Machine-learning estimates, not calculations

HfRu(110) [Pm-3m] on a TaB2(10-11) [P6/mmm] substrate
functional: surrogate r2SCAN+rVV10
work of interfacial separation: 3.65 J/m²

KErTe2(10-11) [R-3m] on a LiI(100) [Fm-3m] substrate
functional: surrogate r2SCAN+rVV10
work of interfacial separation: 0.28 J/m²

Mo(110) [Im-3m] on a LuPO4(110) [I41/amd] substrate
functional: surrogate r2SCAN+rVV10
remark: this method failed a lab check: work of separation
work of interfacial separation: 1.41 J/m²

Fm-3m TiN(100) on P63/mmc Re(0001)
functional: surrogate r2SCAN+rVV10
work of interfacial separation: 2.82 J/m²